ML estimates for materials that may not exist

Pd(001) on OsB2(210) (ruthenium diboride structure) was studied in ML-r2SCAN+rVV10 (remark: this method failed a lab check), where its ideal work of separation equals 3.80 J/m2. Within ML-r2SCAN+rVV10, a Rh(111)/Si-terminated Ti₃SiC₂(0001) (312 MAX structure) stack (remark: this method failed a lab check) is found to have an ideal work of separation of 4.99 J/m2. Be(0001) on HfSiO4(101) (zircon structure) was studied in ML-r2SCAN+rVV10 (remark: this method failed a lab check), where its ideal work of separation equals 1.05 J/m2. a Sn(100)/IrO₂(110) (rutile structure) stack was studied in ML-r2SCAN+rVV10 (remark: this method failed a lab check), where its ideal work of separation equals 2.27 J/m2. a Cu₃Au(111)/Ta₂Si(112) (CuAl2 structure) stack was studied in ML-r2SCAN+rVV10 (remark: this method failed a lab check), where its ideal work of separation equals 3.41 J/m2. Within ML-r2SCAN+rVV10, a TiN(001)/ZnWO₄(010) (wolframite structure) stack (remark: this method failed a lab check) is found to have an ideal work of separation of 1.10 J/m2. Within ML-r2SCAN+rVV10, Ba(110) on TiN(001) (rock salt structure) (remark: this method failed a lab check) is found to have an ideal work of separation of 0.99 J/m2. Within ML-r2SCAN+rVV10, a CoAl(110)/SrMoO₄(001) (scheelite structure) stack (remark: this method failed a lab check) is found to have an ideal work of separation of 0.82 J/m2. Within ML-r2SCAN+rVV10, a Cd(0001)/NaTaO₃(010) (orthorhombic perovskite structure) stack (remark: this method failed a lab check) is found to have an ideal work of separation of 0.45 J/m2. Within ML-r2SCAN+rVV10, a Tl(0001)/N-terminated MoN(112̄0) (δ-MoN structure) stack (remark: this method failed a lab check) is found to have an ideal work of separation of 0.73 J/m2. Within ML-r2SCAN+rVV10, Al3Sc(111) on Nb2O5(100) (B-type pentoxide structure) (remark: this method failed a lab check) is found to have an ideal work of separation of 1.69 J/m2. Within ML-r2SCAN+rVV10, a K(110)/Ga₂O₃(100) (β-gallia structure) stack (remark: this method failed a lab check) is found to have an ideal work of separation of 0.60 J/m2. an Os(0001)/Li₃PO₄(010) (lithiophosphate structure) stack was studied in ML-r2SCAN+rVV10 (remark: this method failed a lab check), where its ideal work of separation equals 0.76 J/m2. a Sr(111)/B-terminated VB₂(0001) (aluminium diboride structure) stack was studied in ML-r2SCAN+rVV10 (remark: this method failed a lab check), where its ideal work of separation equals 2.96 J/m2. Al3Sc(111) on Sr-ended SrMoO3(001) (cubic perovskite structure) was studied in ML-r2SCAN+rVV10 (remark: this method failed a lab check), where its ideal work of separation equals 1.18 J/m2. a Re(0001)/ThO₂(110) (fluorite structure) stack was studied in ML-r2SCAN+rVV10 (remark: this method failed a lab check), where its ideal work of separation equals 1.23 J/m2. an Au(001)/LaAlO₃(112̄0) (rhombohedral perovskite structure) stack was studied in ML-r2SCAN+rVV10 (remark: this method failed a lab check), where its ideal work of separation equals 0.92 J/m2. Within ML-r2SCAN+rVV10, a Li(110)/Si₃N₄(0001) (β-silicon nitride structure) stack (remark: this method failed a lab check) is found to have an ideal work of separation of 2.11 J/m2. a TiAl(101)/MoO₂(010) (tugarinovite structure) stack was studied in ML-r2SCAN+rVV10 (remark: this method failed a lab check), where its ideal work of separation equals 3.31 J/m2. Within ML-r2SCAN+rVV10, a Bi(0001)/In₂O₃(011̄2) (corundum structure) stack (remark: this method failed a lab check) is found to have an ideal work of separation of 0.70 J/m2. a Sb(0001)/ThO₂(111) (fluorite structure) stack was studied in ML-r2SCAN+rVV10 (remark: this method failed a lab check), where its ideal work of separation equals 0.34 J/m2. Within ML-r2SCAN+rVV10, CuPd(110) on W-ended W2B(001) (CuAl2 structure) (remark: this method failed a lab check) is found to have an ideal work of separation of 4.79 J/m2. Within ML-r2SCAN+rVV10, a Re(0001)/HfC(001) (rock salt structure) stack (remark: this method failed a lab check) is found to have an ideal work of separation of 3.47 J/m2. Within ML-r2SCAN+rVV10, a Ca(111)/YTaO₄(010) (M′-fergusonite structure) stack (remark: this method failed a lab check) is found to have an ideal work of separation of 1.02 J/m2.